ML estimates for materials that may not exist (not simulated directly)

* LiSr4Ge2ON5 (P-1), (212) surface: ML-r2SCAN meta-GGA VBM depth below vacuum 2.81 eV